Learned estimates of DFT results for known or invented materials (not simulated directly):

Compound; Space group; Functional; Hole effective mass mh* [m_e]
Y3GaCu6SO8; P-1; ML-r²SCAN+rVV10; 3.03
CsRb2LaF6; P2/c, no. 13; ML-r²SCAN; 10.5
Sn(AsF6)2; P-1, no. 2; ML-r²SCAN+rVV10; 6.9
C18H8O2Os2; P21/c; ML-r²SCAN+rVV10; 7.2
Cs2Li2FeO4; Pm; ML-r²SCAN+U; 11.4
Zn16H14N4O2S; P-1, no. 2; ML-r²SCAN+rVV10; 2.35
Rb3KTl4Cl8; R-3m, no. 166; ML-r²SCAN+rVV10; 2.90
In3LaCl7; Cm; ML-r²SCAN+U; 2.70
SmYCuSnO6; Cm, no. 8; ML-r²SCAN+U; 2.56
Th2Tl2CuBr2Cl10; P2/m, no. 10; ML-r²SCAN+rVV10; 4.9
Zn9In5Cu3GeS17; P-42c; ML-r²SCAN; 1.32
Y3Ta3NbInO16; P-4m2; ML-r²SCAN+U; 2.92
Hg4GeTe5; P21; ML-r²SCAN+rVV10; 0.55
C6F10S; C2/c, no. 15; ML-r²SCAN+rVV10; 8.3
YLu2Hf2BiO10; Cc, no. 9; ML-r²SCAN; 5.0
Pt(SO4)2; P21/c; ML-r²SCAN+rVV10; 7.7
Tl3CoCl5; I4/mcm, no. 140; ML-r²SCAN+U+rVV10; 1.59
Er2(CN2)NBr; Cmmm; ML-r²SCAN+rVV10; 1.17
SrY2PdO5; P-1; ML-r²SCAN; 3.8
La6Mg3Be5Al2Ag2Te21; P-1; ML-r²SCAN+rVV10; 0.78
GdAlTeO6; P-31c, no. 163; ML-r²SCAN; 4.9
Na9Ac4Mn3Bi2H30; P-3m1, no. 164; ML-r²SCAN; 10.6
CaBeSbH; P3m1, no. 156; ML-r²SCAN; 0.37
Ca8Ti7H4O20; P1, no. 1; ML-r²SCAN+U; 5.8
K(H2S)(SH); C2/m, no. 12; ML-r²SCAN+rVV10; 3.3
NaLi2IBr2; Cmc2_1, no. 36; ML-r²SCAN+rVV10; 3.21
LaYW2O8F2; P-1, no. 2; ML-r²SCAN; 5.9
MnFe2Cl8; C2/m, no. 12; ML-r²SCAN+U+rVV10; 10.0
AgCr(SO4)2; P-1, no. 2; ML-r²SCAN; 8.1
CeBrI3; Fdd2, no. 43; ML-r²SCAN+rVV10; 3.3
FrPbBi; Imm2, no. 44; ML-r²SCAN+rVV10; 0.56
K3Ta4B2As3O22; Cmcm, no. 63; ML-r²SCAN; 6.1